Machine-learning estimates, not calculations

When a nearest-neighbor pair of Sr in place of one Zn atom and O on the In site in InGaZnO4 (space group P2/m) (an ordered alloy) is calculated with ML-predicted HSE06 (remark: shallow levels aren't counted), the transition level below conduction band (+2/+1) is 2.48 eV.
We ran ML-HSE06 on Fe on Ge's site next to Sb on Ge's site in rutile GeO2 (remark: shallow levels aren't counted) and found that its energy of the +1/0 transition below the conduction band bottom is 2.73 eV.
We ran ML-HSE06 on a nearest-neighbor pair of tin in place of one aluminum atom and magnesium replacing an aluminum atom in wurtzite AlN (remark: shallow levels aren't counted) and found that its +1/0 transition level relative to the CBM (downward) is 5.37 eV.
When the C_Se substitutional defect immediately neighbouring B at a site normally held by W in bulk 2H-WSe2 is calculated with surrogate HSE06 (remark: shallow levels aren't counted), the distance of the -1/-2 level below the conduction band is 0.63 eV.
When the Na-on-Si substitution directly beside Ti substituting for Si in zircon-type HfSiO4 is calculated with ML-predicted HSE06 (remark: shallow levels aren't counted), the transition level below conduction band (-3/-4) is 1.31 eV.
We ran surrogate HSE06 on a nearest-neighbor pair of a Na interstitial and Te substituting for O in β-Ga2O3 (space group C2/m) (remark: shallow levels aren't counted) and found that its +3/+1 thermodynamic level below the CBM is 2.87 eV.
We ran surrogate HSE06 on a nearest-neighbor pair of a P_Y substitution and calcium replacing an yttrium atom in bixbyite Y2O3 (remark: shallow levels aren't counted) and found that its +1/-1 transition level relative to the CBM (downward) is 1.67 eV.
When a V_S vacancy beside F substituting for S in zinc-blende ZnS is calculated with ML-estimated HSE06 (remark: shallow levels aren't counted), the energy of the +3/+1 transition below the conduction band bottom is 2.18 eV.
When the P_B-H_i complex in h-BN is calculated with ML-estimated HSE06 (remark: shallow levels aren't counted), the transition level below conduction band (+1/-1) is 0.98 eV.
We ran ML-HSE06 on the Se_O-Cu_i pair in θ-Al2O3 (remark: shallow levels aren't counted) and found that its transition level below conduction band (+3/+2) is 5.99 eV.
We ran ML-HSE06 on the B_Ga-La_Ga pair in wurtzite GaN (remark: shallow levels aren't counted) and found that its charge transition level (+1/0) below the conduction band minimum is 2.68 eV.
When a missing Al atom beside substitutional Lu on the Al sublattice in rhombohedral LaAlO3 is calculated with estimated HSE06 (remark: shallow levels aren't counted), the energy of the +1/0 transition below the conduction band bottom is 4.58 eV.
When a nearest-neighbor pair of an extra, interstitial silicon atom and an oxygen interstitial in beta-Si3N4 (space group P63/m) is calculated with estimated HSE06 (remark: shallow levels aren't counted), the transition level below conduction band (0/-1) is 1.22 eV.
We ran estimated HSE06 on the nearest-neighbour configuration of Zn substituting for Ga and the Zn_Ga substitutional defect in zinc-blende GaP (space group F-43m) (remark: shallow levels aren't counted) and found that its distance of the -1/-2 level below the conduction band is 1.91 eV.
When Cl on C's site next to Zn on C's site in 4H-SiC (space group P63mc) is calculated with ML-predicted HSE06 (remark: shallow levels aren't counted), the E_C − ε(+2/+1) is 2.43 eV.
We ran ML-predicted HSE06 on the 1NN complex of C substituting for Mg with C substituting for O in rock-salt MgO (remark: shallow levels aren't counted) and found that its +1/0 transition level relative to the CBM (downward) is 3.54 eV.